Estimates, from a fitted model

At room temperature, BaTi₀.₉₅Nb₀.₀₅O₃ has an ML-estimated refractive index of 2.35.
At room temperature, H9RhN3I3 (P21/m) has an ML-estimated refractive index of 1.98.
At room temperature, Ba₃NaSn₂F₁₁ has an ML-estimated refractive index of 1.59.
At room temperature, NaIn(ZrO₃)₂ has an ML-estimated refractive index of 2.01.